Machine-learning estimates for real and hypothetical materials (not calculations)

* AgAl3P2Te2 (space group Cm, no. 8): ML-r2SCAN+rVV10 vibrational free energy (50 K) 40.2 meV/atom
* Li6US6 (space group R-3m, no. 166): ML-r2SCAN vibrational free energy (50 K) 45.4 meV/atom
* C7H6N2S (space group P21/m): ML-r2SCAN vibrational free energy (50 K) 204.8 meV/atom
* Ca2Ge2O6(O2) (space group P-1): ML-r2SCAN vibrational free energy (50 K) 72.6 meV/atom
* CsLiCl2 (space group Cmcm): ML-r2SCAN+rVV10 vibrational free energy (50 K) 28.4 meV/atom
* Sr2TiTaO6 (space group P-1, no. 2): ML-r2SCAN+U vibrational free energy (50 K) 58.0 meV/atom
* CaGe2 (space group R-3m, no. 166): ML-r2SCAN vibrational free energy (50 K) 30.0 meV/atom
* Cr2Cu2SiW3N (space group P2, no. 3): ML-r2SCAN vibrational free energy (50 K) 45.1 meV/atom
* K2TiTeO6 (space group R3, no. 146): ML-r2SCAN+U vibrational free energy (50 K) 64.8 meV/atom
* W3Cr (space group Fm-3m, no. 225): ML-r2SCAN vibrational free energy (50 K) 34.4 meV/atom
* ordered Tb2Si0.875Ge0.125SeO4 (space group R3m, no. 160): ML-r2SCAN vibrational free energy (50 K) 65.1 meV/atom
* Ba2SrTe3 (space group P-3m1, no. 164): ML-r2SCAN+rVV10 vibrational free energy (50 K) 14.7 meV/atom
* K3Cu3As2 (space group R-3m, no. 166): ML-r2SCAN+rVV10 vibrational free energy (50 K) 22.3 meV/atom
* Be2SnO4 (space group C2/c, no. 15): ML-r2SCAN+U vibrational free energy (50 K) 95.3 meV/atom
* Ba2Ni(OH)6 (space group P21/c, no. 14): ML-r2SCAN+U vibrational free energy (50 K) 152.3 meV/atom
* Sc3Pt2Si4 (space group C2/m, no. 12): ML-r2SCAN vibrational free energy (50 K) 40.8 meV/atom
* AgMg2InS4 (space group Cm, no. 8): ML-r2SCAN vibrational free energy (50 K) 37.5 meV/atom
* RbAgO (space group I4/mmm): ML-r2SCAN vibrational free energy (50 K) 33.6 meV/atom
* Ca15Tc(O2)16 (space group I4/mmm, no. 139): ML-r2SCAN vibrational free energy (50 K) 61.8 meV/atom
* Bi2Hf2O5Te2 (space group I4/mmm): ML-r2SCAN+rVV10 vibrational free energy (50 K) 44.1 meV/atom
* SrTi4(BrO4)6 (space group R-3): ML-r2SCAN vibrational free energy (50 K) 69.9 meV/atom
* Mo10Si5P (space group I422, no. 97): ML-r2SCAN vibrational free energy (50 K) 45.7 meV/atom
* Mg3TaMn2C8N6 (space group P-43m): ML-r2SCAN vibrational free energy (50 K) 96.3 meV/atom
* Lu2Hf2O5Te2 (space group I4/mmm, no. 139): ML-r2SCAN+rVV10 vibrational free energy (50 K) 49.2 meV/atom